Approximate values: calculated results with some random noise added.

Within the approximate r2SCAN+rVV10 with HSE06 band edges approximation, the VBO (GaSe − CdI2) for CdI2 on GaSe (remark: this method failed a lab check: barrier for holes) takes the value 0.60 eV.
Method: approximate r2SCAN+rVV10 with HSE06 band edges; property: VBO (Mo0.25W0.75Se2 − WTe2); structure: a WTe2/Mo0.25W0.75Se2 heterobilayer (remark: this method failed a lab check: barrier for holes); value: about -0.54 eV.
Our approximate r2SCAN+rVV10 with HSE06 band edges estimate of the VBO (GeS − HfS3) for a HfS3/GeS heterobilayer (remark: this method failed a lab check: barrier for holes) is 1.00 eV.
In the approximate r2SCAN+rVV10 with HSE06 band edges description of MoSeS on HfSeS (remark: this method failed a lab check: barrier for holes), the VBO (HfSeS − MoSeS) is -0.23 eV.
Approximate r2SCAN+rVV10 with HSE06 band edges predicts the VBO (MoTe2 − WS2) for a WS2/MoTe2 heterobilayer (remark: this method failed a lab check: barrier for holes) to be about 0.6 eV.
